Estimates from a network trained on simulations for real and hypothetical materials

bilayer HgPSe3; ML-r2SCAN+rVV10 (remark: this method failed a lab check); separation work: 0.27 J/m2
bilayer TaPtTe5; ML-r2SCAN+rVV10 (remark: this method failed a lab check); separation work: 0.35 J/m2
bilayer Mg3Si4O10(OH)2; ML-r2SCAN+rVV10 (remark: this method failed a lab check); separation work: 0.25 J/m2
bilayer Th2SiAsTe2; ML-r2SCAN+rVV10 (remark: this method failed a lab check); separation work: 0.32 J/m2